crystal & functional & remark & Young's modulus of elasticity [GPa] \\
\hline
Ca-W-Ir metallic glass (41 at.% W and 13 at.% Ir, balance Ca) & ML-DFT-r2SCAN & a learned potential made the glass; the modulus is about 15% above a fully relaxed glass's & 42.7 \\
a-Sb-Te-Ge (36 at.% Te and 20 at.% Ge, balance Sb) & ML-r2SCAN+rVV10 & a learned potential made the glass & 27.7 \\
amorphous Sb11Te77Se12 & ML-r2SCAN+rVV10 & a learned potential made the glass & 19.4 \\
amorphous aluminum magnesium lanthanum oxide (Al$_{0.43}$Mg$_{0.39}$La$_{0.18}$O$_{1.305}$) & ML-r2SCAN+rVV10 & a learned potential made the glass & 113 \\
a-(B$_{0.76}$Al$_{0.24}$)$_2$O$_3$ & ML-r2SCAN+rVV10 & a learned potential made the glass & 44.2 \\
a-Hf$_{32.2}$Mg$_{3.6}$O$_{56.5}$N$_{7.7}$ & ML-r2SCAN+rVV10 & a learned potential made the glass & 154 \\
amorphous Ta53Al36Pb11 oxide & ML-r2SCAN+rVV10 & a learned potential made the glass & 88 \\
amorphous gallium tin oxide (Ga$_{0.66}$Sn$_{0.34}$O$_{1.67}$) & ML-r2SCAN+rVV10 & a learned potential made the glass & 128 \\
Co-Zr metallic glass (9 at.% Zr, balance Co) & ML-DFT-r2SCAN & a learned potential made the glass; the modulus is about 15% above a fully relaxed glass's & 151 \\
amorphous aluminum tungsten hafnium oxide (Al$_{0.67}$W$_{0.22}$Hf$_{0.11}$O$_{1.885}$) & ML-r2SCAN+rVV10 & a learned potential made the glass & 109 \\
amorphous Hf69Si31 oxynitride with 50% N & ML-r2SCAN+rVV10 & a learned potential made the glass & 157 \\
a-Se-Ag-In-As (9 at.% Ag, 8 at.% In and 5 at.% As, balance Se) & ML-r2SCAN+rVV10 & a learned potential made the glass & 20.7 \\
a-Si-W-Co-B (21 at.% W, 15 at.% Co and 13 at.% B, balance Si, density 2.261 g/cm³) & ML-r2SCAN+rVV10 & a learned potential made the glass & 174 \\
amorphous silicon germanium magnesium oxide (Si$_{0.42}$Ge$_{0.35}$Mg$_{0.23}$O$_{1.77}$) & ML-r2SCAN+rVV10 & a learned potential made the glass & 70 \\
a-Si-In-O (cation ratio Si:In = 84:16) & ML-r2SCAN+rVV10 & a learned potential made the glass & 65 \\
amorphous C96O4 at 2.391 g/cm³ & ML-r2SCAN+rVV10 & a learned potential made the glass & 305 \\
a-Si$_{24.6}$B$_{9.8}$Al$_{6.6}$O$_{29.5}$N$_{29.5}$ & ML-r2SCAN+rVV10 & a learned potential made the glass & 144 \\
a-Te-Ag-Se (30 at.% Ag and 24 at.% Se, balance Te) & ML-r2SCAN+rVV10 & a learned potential made the glass & 31.1 \\
amorphous titanium aluminum boron phosphorus oxide (Ti$_{0.48}$Al$_{0.32}$B$_{0.15}$P$_{0.05}$O$_{1.79}$) & ML-r2SCAN+rVV10 & a learned potential made the glass & 113 \\
a-IGZO (Zn:In:Ga = 57:24:19) & ML-r2SCAN+rVV10 & a learned potential made the glass & 98 \\
amorphous Ge28In23Si12Te37 & ML-r2SCAN+rVV10 & a learned potential made the glass & 37.5 \\
a-Te$_{41.6}$O$_{8.8}$N$_{49.6}$ & ML-r2SCAN+rVV10 & a learned potential made the glass & 35.3 \\
a-ITZO (In:Zn:Sn = 76:15:9) & ML-r2SCAN+rVV10 & a learned potential made the glass & 109 \\
amorphous Co68B18W14 & ML-DFT-r2SCAN & a learned potential made the glass; the modulus is about 15% above a fully relaxed glass's & 195 \\